Machine-learning estimates, not calculations

crystal; theory; remark; work of separation [J m⁻²]
C2/m NbTe2(10-1) on P63/mmc SrIn2P2(0001); ML-predicted r2SCAN+rVV10; this method failed a lab check: work of separation; 0.8